All values below are estimates from a machine-learned model of what the named method would give, not calculations or measurements. Some random noise has been added.

If ML-estimated r2SCAN is used for Cu at an interstitial site at the SiGe(110) face beneath a layer of NiSi2 (remark: an idealized interface), the resulting interfacial segregation energy (energy at the preferred interface site, taking the semiconductor interior as zero) is -0.66 eV.
The interfacial dopant segregation energy for the Rh2Si/Si(111) heterointerface hosting the Ti_i defect (remark: an idealized interface), according to ML-estimated r2SCAN, is about -2.8 eV.
ML-estimated r2SCAN segregation energy (final minus initial energy as the dopant leaves the semiconductor interior for the best interface site) for In at a site normally held by Si placed at the amorphous In0.9P0.1O1.6-on-Si(001) interface (remark: an idealized interface; a learned potential made the glass): about 0.0 eV.
Note that the ML-estimated r2SCAN dopant segregation energy (positive if the dopant prefers the semiconductor interior to every interface site) for Zn on a host lattice site in the interfacial region of Yb3Ge5/Si(111) (remark: an idealized interface) is -1.3 eV.
Result for the Mg_Ge substitutional defect sitting between the YPt3 film and the Ge(001) surface (remark: an idealized interface), ML-estimated r2SCAN level, segregation energy (negative when the best interface site is more stable than a site inside the semiconductor): -1.2 eV.
For B at an interstitial site sitting between the Tl (hcp) film and the Si(001) surface (remark: an idealized interface), ML-estimated r2SCAN gives the bulk-to-interface segregation energy as -3.1 eV.
Result for interstitial Ti at the interface between Mo3Ge and Ge(111) (remark: an idealized interface), ML-estimated r2SCAN level, solute segregation energy (energy with the dopant at its preferred interface site less that with it in the semiconductor): about -2.56 eV.
Result for an extra Cr atom between lattice sites located at the Ge(001)/NiSb boundary (remark: an idealized interface), ML-estimated r2SCAN level, segregation energy (energy change on moving the dopant from inside the semiconductor to its most stable interface site): -2.7 eV.
